Ba3In6Se8S4 in P21/m, #11 by ML-r2SCAN -> vibrational Helmholtz free energy at 1000 K -465 meV atom⁻¹